# Approximate values from a learned model for materials that may not exist (not simulated directly)

When the β-In0.5Al1.5O3/β-Ga1.5Al0.5O3 heterojunction on β-AlIn0.25Ga0.75O3(−201) is calculated with an ML model of a dielectric-dependent hybrid + spin-orbit coupling (remark: this method failed a lab check), the E_v(β-Al1.5In0.5O3) - E_v(β-Al0.5Ga1.5O3) is 0.00 eV.
When C16H16Bi6O8 (P3) is calculated with ML-r²SCAN+rVV10, the shear modulus G is 10.7 GPa.
When PtGe on InAlP2(001) is calculated with ML-DFT (r2SCAN), the interfacial energy γ is 0.64 J/m².
When orthorhombic lithium barium manganese oxide LiBaMnO3 (Cmcm, #63) is calculated with ML-r²SCAN+U, with HSE06's ε∞, the ε(0) is 15.5.
We ran ML-r²SCAN+rVV10 on amorphous silicon aluminum oxynitride (Si0.84Al0.16O0.92N0.666) (remark: a learned potential made the glass) and found that its elastic modulus is 152 GPa.
We ran ML-r²SCAN+rVV10 on monoclinic nickel gold aluminum oxide NiAu2AlO6 (C2/c, #15) (remark: without LO-TO splitting) and found that its highest phonon wavenumber at q = 0 (without LO–TO splitting) is 730 1/cm.
We ran ML-r²SCAN+D4 on the (211) face of cubic Ag3PS4 (P-43n, #218) and found that its VBM depth below vacuum is 5.58 eV.
When the LaScO3/Bi0.5La0.5ScO3 heterojunction on SrSn0.5Ti0.5O3(001) is calculated with an ML model of a dielectric-dependent hybrid + spin-orbit coupling (remark: this method failed a lab check), the E_c(La0.5Bi0.5ScO3) - E_c(LaScO3) is -1.59 eV.
When Ni2In3 on Si(111) is calculated with ML-DFT (r2SCAN), the interfacial energy γ is 0.62 J/m².
When the (010) face of monoclinic yttrium gallium selenide YGa7Se20 (Cm, #8) is calculated with ML-r²SCAN+rVV10, the VBM depth below vacuum is 5.55 eV.
When monoclinic Ba4Li2As2PdI7Br (P2/m, #10) is calculated with ML-r²SCAN+rVV10, the formation energy per atom is -1.66 eV atom⁻¹.
We ran ML-DFT (r2SCAN) on tetragonal Pd4AsS3 (P-42m, #111) and found that its shear modulus G is 19.4 GPa.